Estimated by a model fitted to DFT

{"compound": "hexagonal molybdenum diselenide (0001) covered by rhombohedral Ba3As2O8(0001)", "method": "surrogate r2SCAN+rVV10", "separation work [J m⁻²]": 0.3}
{"compound": "Mo(110) on WO3(010) (monoclinic tungsten trioxide structure)", "method": "surrogate r2SCAN+rVV10", "remark": "this method failed a lab check: a work of adhesion's change between two substrates", "ideal work of separation (W_sep) [J m⁻²]": 1.9}
{"compound": "P-6m2 ZrTe(10-11) on Fm-3m Pd(111)", "method": "surrogate r2SCAN+rVV10", "separation work [J m⁻²]": 3.8}
{"compound": "hexagonal Nb5N6(0001) covered by fcc thorium(100)", "method": "surrogate r2SCAN+rVV10", "separation work [J m⁻²]": 2.9}